# Output of a DFT surrogate for known or invented materials

[ML-r²SCAN shifted to the HSE06 gap] KPo2WN5O4 in P21/c: E_onset (direct absorption, α = 10/μm) = 2.9 eV
[ML-r²SCAN+rVV10 shifted to the HSE06 gap] BiGeLiS3 in P21/m: E_onset (direct absorption, α = 10/μm) = 2.2 eV
[ML-r²SCAN+rVV10 shifted to the HSE06 gap] Cl3H4NSr in P21: E_onset (direct absorption, α = 10/μm) = 7.3 eV
[ML-r²SCAN+rVV10 shifted to the HSE06 gap] C6H5N3 in P21/m: E_onset (direct absorption, α = 10/μm) = 4.3 eV
[ML-r²SCAN+U shifted to the HSE06 gap] AsCsF6Mn in C2: E_onset (direct absorption, α = 10/μm) = 6.9 eV
[ML-r²SCAN+U shifted to the HSE06 gap] Ba3Mo2O9Sr in P-3m1: E_onset (direct absorption, α = 10/μm) = 2.1 eV
[ML-r²SCAN+U shifted to the HSE06 gap] Cu5Ga5N2O10 in P2/m: E_onset (direct absorption, α = 10/μm) = 3.1 eV
[ML-r²SCAN shifted to the HSE06 gap] Ga2K3NbP3 in Cc: E_onset (direct absorption, α = 10/μm) = 1.4 eV
[ML-r²SCAN+U shifted to the HSE06 gap] Fe2Mo3Na2O12 in P-1: E_onset (direct absorption, α = 10/μm) = 3.7 eV
[ML-r²SCAN+U shifted to the HSE06 gap] O9Sr3TiV2 in C2: E_onset (direct absorption, α = 10/μm) = 3.0 eV
[ML-r²SCAN shifted to the HSE06 gap] NaLi5O3 in F-43m: E_onset (direct absorption, α = 10/μm) = 6.6 eV
[ML-r²SCAN+U+rVV10 shifted to the HSE06 gap] Br12Ge2Mn2Zn in P-4m2: E_onset (direct absorption, α = 10/μm) = 3.5 eV
[ML-r²SCAN shifted to the HSE06 gap] BiIrSe in P21/c: E_onset (direct absorption, α = 10/μm) = 1.5 eV
[ML-r²SCAN+rVV10 shifted to the HSE06 gap] Cs2O12W3Zr in C2: E_onset (direct absorption, α = 10/μm) = 4.8 eV
[ML-r²SCAN shifted to the HSE06 gap] O12Sr4Ti3Zr in I4mm: E_onset (direct absorption, α = 10/μm) = 4.5 eV
[ML-r²SCAN+rVV10 shifted to the HSE06 gap] Cl3Cs2DyI3Na in Immm: E_onset (direct absorption, α = 10/μm) = 5.2 eV
[ML-r²SCAN shifted to the HSE06 gap] Ba3N6Na4Si2 in C2/m: E_onset (direct absorption, α = 10/μm) = 3.4 eV
[ML-r²SCAN+rVV10 shifted to the HSE06 gap] Zn4Hg4Te4SeSO2 in P-1: E_onset (direct absorption, α = 10/μm) = 2.1 eV
[ML-r²SCAN+U shifted to the HSE06 gap] FeO6Pb2Ta in R3: E_onset (direct absorption, α = 10/μm) = 3.6 eV
[ML-r²SCAN shifted to the HSE06 gap] Cs2YB18H18 in P2/m: E_onset (direct absorption, α = 10/μm) = 2.5 eV
[ML-r²SCAN+rVV10 shifted to the HSE06 gap] BaGa4Te7 in Pmn21: E_onset (direct absorption, α = 10/μm) = 2.4 eV
[ML-r²SCAN+rVV10 shifted to the HSE06 gap] Ag3F25Fr2S3Se2 in P1: E_onset (direct absorption, α = 10/μm) = 4.5 eV
[ML-r²SCAN shifted to the HSE06 gap + spin-orbit coupling] Ca3CdHgS8Sr3 in P-1: E_onset (direct absorption, α = 10/μm) = 3.4 eV
[ML-r²SCAN+rVV10 shifted to the HSE06 gap] Ba5Sb2OTe in P1: E_onset (direct absorption, α = 10/μm) = 2.1 eV